Estimates, from a fitted model

For each compound: ML-estimated band gap energy [electronvolts]; ML-estimated thermal conductivity [W m⁻¹ K⁻¹]; ML-estimated melting point [K]
Sb8Sn0.66Pb2.34S15 is 1.4 0.79 875
Dy7Cs3Na4O14 is 5.1 1.96 2005
RbTaP2O8 is 4.6 2.77 1404
Cd4Ca21Sb18 is 1.1 1.32 1510
In0.75Ga1.25CdSe4 is 2.2 1.61 1237
InNaSi3S8 is 3.2 1.06 1028
Na3Ni0.35Rh5.65FO10 is 1.6 5.2 1550
H0.1Na0.9TaO3 is 3.9 3.56 1894